formula, symmetry, system, theory, migration energy ΔEm [eV]
LaMg4In6, P-6m2, "La migration by the vacancy mechanism, path: the easiest", ML-r2SCAN on a learned potential's paths, 2.2
rhombohedral BiScS3, "R3c, #161", "S diffusing interstitially, path: the easiest", ML-HSE06 on a learned potential's paths, 0.4
monoclinic La2Te3O12, "C2/c, #15", "La vacancy diffusion, ion charge: 3, path: the easiest", ML-HSE06 on a learned potential's paths, 2.2
monoclinic Sr3La(CN2)2F5, "Cm, #8", "Sr vacancy diffusion, ion charge: 2, path: the easiest", ML-r2SCAN on a learned potential's paths, 1.0
NaGe2NO6, P-42m, "N migration by the interstitial mechanism, charge: 3, path: the easiest", ML-r2SCAN on a learned potential's paths, 1.0
Zn4OS3, P-43m, "Zn migration by the interstitial mechanism, charge: 2, path: the easiest", ML-HSE06 on a learned potential's paths, 0.7
cubic Ca2BNbO6, "Fm-3m, #225", "Ca vacancy diffusion, ion charge: 2, path: the easiest", ML-r2SCAN on a learned potential's paths, 2.4
tetragonal ordered Hg0.2Zn0.8Se, "I-4m2, #119", "Zn diffusing interstitially, ion charge: 2, path: the easiest", ML-r2SCAN on a learned potential's paths, 0.7
cubic Co11Sc5, "Pm-3m, #221", "Co vacancy diffusion, path: the easiest", ML-r2SCAN on a learned potential's paths, 0.9
cubic IrNbS, "P2_13, #198", "S vacancy diffusion, ion charge: -2, path: the easiest", ML-HSE06 on a learned potential's paths, 2.6
orthorhombic TmNiIn4, "Cmcm, #63", "In diffusing interstitially, path: the easiest", ML-r2SCAN on a learned potential's paths, 0.3
monoclinic Li3Ca2PN4, "P2_1, #4", "N vacancy diffusion, ion charge: -3, path: the easiest", ML-HSE06 on a learned potential's paths, 1.4
orthorhombic germanium monosulfide (GeS), "Pnma, #62", "S vacancy diffusion, ion charge: -2, path: the easiest", ML-HSE06 on a learned potential's paths, 0.7
Ni3InBe2, P4/mmm, "In migration by the vacancy mechanism, path: the easiest", ML-r2SCAN on a learned potential's paths, 0.6
orthorhombic La3NbO7, "C222_1, #20", "La vacancy diffusion, ion charge: 3, path: the easiest", ML-HSE06 on a learned potential's paths, 1.8
cubic ordered Cd0.25Zn0.75Se, "P-43m, #215", "Se diffusing interstitially, path: the easiest", ML-HSE06 on a learned potential's paths, 0.4
orthorhombic Zn2CuO3, "Immm, #71", "Zn vacancy diffusion, ion charge: 2, path: the easiest", ML-r2SCAN on a learned potential's paths, 0.7
monoclinic Ni3(VO4)2, "P2_1/c, #14", "Ni vacancy diffusion, ion charge: 2, path: the easiest", ML-r2SCAN+U on a learned potential's paths, 1.4
tetragonal AgAl3As2Te2, "P-4m2, #115", "Ag vacancy diffusion, ion charge: 1, path: the easiest", ML-HSE06 on a learned potential's paths, 0.4
tetragonal CdGa2SnAs4, "I-42m, #121", "Cd diffusing interstitially, ion charge: 2, path: the easiest", ML-HSE06 on a learned potential's paths, 0.5
tetragonal SbSc2N2, "I4/mmm, #139", "N vacancy diffusion, path: the easiest", ML-r2SCAN on a learned potential's paths, 1.3
cubic Fe3BiBa, "Pm-3m, #221", "Ba diffusing interstitially, path: the easiest", ML-r2SCAN on a learned potential's paths, 0.3
orthorhombic NaRh5P3, "Pnma, #62", "P vacancy diffusion, path: the easiest", ML-r2SCAN on a learned potential's paths, 1.7
monoclinic indium gallium zinc oxide (ZnInGaO4), "P2_1/m, #11", "Ga vacancy diffusion, ion charge: 2, path: the easiest", ML-r2SCAN on a learned potential's paths, 1.5